# Output of a DFT surrogate for materials that may not exist (not first-principles results)

We ran ML-r²SCAN on tetragonal Pd5AsP (P4/mmm) and found that its interband ε2 (0.5 eV) is 49.